ML estimates for materials that may not exist (not simulated directly):

Formula  Symmetry  System  Method  Remark  (0/-) charge transition level above the VBM [eV]
Ti2RuO6  Pmc21, no. 26  Cr_{Ti}  ML-PBE0  further charges may be stable  0.84
ZnGa4As4S  R3m, no. 160  N_{S}  ML-r²SCAN with HSE06 band edges  further charges may be stable  0.02
La3PO3  C2/m, no. 12  Zr_{La}  ML-HSE06  further charges may be stable  1.55
ScSbTe3  Pnma, no. 62  Mg_{Sc}  ML-DD-RSH-CAM  further charges may be stable  0.00
BiScSe3  R3m  Mn on Sc's site  ML-HSE06  further charges may be stable  0.04
copper indium selenide  I-42d, no. 122  Mg_{In}  ML-r²SCAN with HSE06 band edges  further charges may be stable  0.03
sodium zirconium arsenate  R-3c, no. 167  Si_{As}  ML-HSE06  further charges may be stable  1.01
SnGe2O6  P42/mnm, no. 136  V_{Sn}  ML-r²SCAN with HSE06 band edges  further charges may be stable  1.72